Approximate values from a learned model for possibly hypothetical materials:

crystal	space group	case	functional	remark	result
LaPd$_{6}$Sn	Fm$\bar{3}$m	-	ML-LDA	-	G 57 GPa
cubic AlSb(111)A/rhombohedral Ca$_{2}$AsI(0001) interface, fit 2	-	-	ML-r2SCAN+rVV10 with HSE06 band edges	-	hole barrier from the film into the substrate 0.2 eV
Sb(0001)–rock salt-structured MgO(110) interface	-	-	ML-r2SCAN+rVV10	this method failed a lab check	reversible work per unit area to separate the interface into two free surfaces 0.6 J/m^2
GeO$_{2}$	Pbcn	N$_{O}$	ML-r2SCAN with HSE06 band edges	further charges may be stable	(0/-1) acceptor level above the valence band 2.9 eV
Sc3Ru2Mg	P4/mmm	-	ML-r²SCAN	-	bulk modulus B 89 GPa
ZnSbBO$_{5}$	Cm	-	ML-r²SCAN	without LO-TO splitting	highest-frequency Γ mode without LO–TO splitting 1114 cm⁻¹
CeAgNSe	P4/nmm	Se$_{i}$ diffusion, ion charge: 3, path: the easiest	ML-HSE06 on a learned potential's paths	-	activation energy for migration 0.4 eV
TaRh	P4/mmm	neutral Rh vacancy, Rh-rich	ML-r²SCAN	-	E$_{f}$ 3.3 eV
hexagonal BeO(11$\bar{2}$0)/rhombohedral GaF$_{3}$(11$\bar{2}$0) interface	-	-	ML-r2SCAN+rVV10 with HSE06 band edges	-	hole barrier from the film into the substrate 2.6 eV
Hg$_{3}$GeS$_{5}$	C222$_{1}$	-	ML-r²SCAN	-	bulk modulus B 38 GPa
Pd(111)–TaN(001) (rock salt type) interface	-	-	ML-r2SCAN+rVV10	this method failed a lab check	reversible work per unit area to separate the interface into two free surfaces 3.8 J/m^2
cubic InAs(110)/trigonal BaZnO$_{2}$(01$\bar{1}$2) interface	-	-	ML-r2SCAN+rVV10 with HSE06 band edges	-	hole barrier from the film into the substrate 1.8 eV
Bi$_{2}$Ti$_{2}$O$_{7}$	C2/m	Al$_{Ti}$	ML-r2SCAN with HSE06 band edges	further charges may be stable	(0/-1) acceptor level above the valence band 0.6 eV
amorphous Si81Ge10Hf9 oxide	-	-	ML-r2SCAN+rVV10	a learned potential made the glass	per-atom formation energy -2.9 eV atom⁻¹
Hf$_{4}$PbSbN$_{2}$	P$\bar{6}$m2	-	ML-r²SCAN	-	plasma energy ħω_p 4.9 eV
Cs$_{6}$Zn$_{2}$Sn$_{3}$HgS$_{12}$	C2	-	ML-r2SCAN+rVV10	-	bulk modulus B 21 GPa